ML estimates for materials that may not exist (not simulated directly).

ML-r²SCAN run on monoclinic Cr1 Ni2 S4 [C2/m] finished: bulk modulus = 89 GPa
ML-r2SCAN+rVV10 run on monolayer MoSi2N4 on TiTe2 finished: unrelaxed work of separation = 0.3 J/m²
ML-r²SCAN run on monoclinic Ir1 O5 V1 [C2/c] finished: plasma frequency = 1.7 eV
ML-r²SCAN run on interface between PdGe and AlAs(110) finished: interface energy = 0.9 J/m²
ML-r2SCAN+rVV10 with HSE06 band edges run on film of Rb2ZnCl4(001) on ZrS2(0001) finished: valence offset (film less substrate) = -0.5 eV
ML-r2SCAN+rVV10 with HSE06 band edges run on monoclinic Pb2 S3 Se3 Sn1 Sr3 [P21/m], Pb-site Ag, growth conditions giving the lowest defect formation energy (remark: further charges may be stable) finished: formation energy with Fermi level in mid gap = 0.0 eV
ML-r2SCAN with HSE06 band edges run on hexagonal Ba1 Ge1 O9 Si3 [P-6c2], O-site N (remark: further charges may be stable) finished: transition level above valence band (0/-1) = 2.4 eV
ML-r²SCAN run on trigonal Al1 Fe4 Ge1 (01-11) [P3m1] finished: work function = 4.3 eV
ML-r²SCAN run on triclinic NiH10C16NO3 (101) [P-1] finished: adsorption energy of H by r2SCAN = -0.1 eV
ML-r²SCAN run on monoclinic Cu1 Gd1 K1 O3 (100) [C2/m] finished: surface energy = 0.5 J/m2
ML-r2SCAN+D3 run on a-Sb12Se88 (remark: a learned potential made the glass) finished: formation energy = 0.0 eV/atom
ML-RPBE run on VGaFeRuRh [Pmmm], (210) surface finished: adsorption energy of C by RPBE = 1.7 eV
ML-r²SCAN run on hexagonal Al1 Cu1 Ga1 Mg3 Y3 [P-6] finished: formation energy = -0.4 eV/atom
ML-r²SCAN run on interface between LaC2 and ZnTe(001) finished: interface energy = -0.7 J/m²
ML-r2SCANh run on monoclinic Ge1 Li2 Sn1 Sr1 Te4 [Cm] finished: static dielectric constant = 49
ML-r2SCAN+rVV10 run on monoclinic Ge2 Rh1 Sr2 [C2/m] finished: plasma frequency = 2.7 eV
ML-r2SCAN+rVV10 run on C34H30N4O2 [P-1] finished: electron effective mass = 6 m_e
ML-r²SCAN run on monoclinic Ir2 Pt2 Rh1 Ru1 [P2/m] finished: predicted band gap = 0.0 eV
ML-r2SCAN+rVV10 run on rhombohedral B6 Mn1 S8 [R-3] finished: bulk modulus = 45 GPa
an ML model of the study of adsorption in HSE06+D4 (starting from r2SCAN's structures) run on monoclinic Ca2 In1 Mo1 O6 (001) [C2/m] finished: adsorption energy of OH by HSE06+D4 = -0.8 eV
ML-r²SCAN run on triclinic Ba4 Hf3 O12 Ti1 [P-1] finished: mean lattice thermal conductivity with one isotope of each element at 300 K by the Boltzmann equation in r2SCAN = 3 W/(m K)
ML-HSE run on trigonal Al2 Ba1 Ga4 Ra2 Se12 [P321] finished: electronic permittivity = 5.5
ML-r2SCAN+rVV10 run on monoclinic Bi8 Ca15 I8 Mg1 [Pc], neutral I vacancy, I-rich finished: formation energy = 3.7 eV
ML-r²SCAN run on tetragonal Cu1 Pt2 Ti1 (001) [I4/mmm] finished: work function = 4.5 eV